crystal	symmetry	case	method	remark	result
MoSSe monolayer (Se side down)/Ir(111)	-	-	ML-r2SCAN+rVV10 with HSE06 band edges	this method failed a lab check	electron barrier 1.02 eV
ThCO₄	#14	-	ML-r2SCAN+rVV10	-	energy of formation -2.88 eV/atom
Li₁₂Co₃Cu₂GeO₁₈	#5	-	ML-r²SCAN	-	mean electron mass 10.6 m_e
TiPt3 on Si(110), with segregated O	-	-	ML-r²SCAN	-	interface energy -0.94 J/m²
B₁₄Ge₁₉W₆₇ glass	-	-	ML-r²SCAN	a learned potential made the glass; the modulus is about 15% above a fully relaxed glass's	Young's modulus 199 GPa
P4̄m2 InGaP₂(100) [zincblende (110)]/C2/m Al₂O₃(100) heterostructure	-	-	ML-r2SCAN+rVV10 with HSE06 band edges	-	valence offset (film less substrate) 2.47 eV
PdGeS₃	#36	-	ML-r2SCAN+rVV10	-	hole mass 1.26 m_e
La-Cu-Zn compound La₂CuZn₇	#115	(001) surface plane	ML-r²SCAN	-	work function 3.35 eV
MnZr7(As2O7)8	P-1	-	ML-PBEsol	-	bulk modulus 36.7 GPa
sodium holmium silver telluride Na₂Ho₃AgTe₆	#82	temperature: 300	ML-r²SCAN	-	mean lattice thermal conductivity with one isotope of each element at 300 K by the Boltzmann equation in r2SCAN 0.73 W/(m K)
Al₁₂As₂₂Se₆₆ glass	-	-	ML-r2SCAN+D3	a learned potential made the glass	formation energy -0.21 eV/atom
BaSrGaNbO₆	#216	-	ML-PBE0	without LO-TO splitting	top optical phonon 841 cm-1
Mg2GeSiN4	Cmc21	-	ML-r²SCAN	-	hole mass 1.52 m_e
film of Fm3̄m Yb(111) on P4/nmm PbClF(001)	-	-	ML-r2SCAN+rVV10	this method failed a lab check	work of separation 1.32 J/m²
Nb-Ru-Au compound Nb₃Ru₂Au	#123	-	ML-r2SCAN, quasi-harmonic to first order	-	mean linear thermal expansion at 300 K by r2SCAN 8.2 10⁻⁶/K
Ba2GeTe3	Pnma	-	ML-r2SCAN+rVV10	-	hole mass 1.34 m_e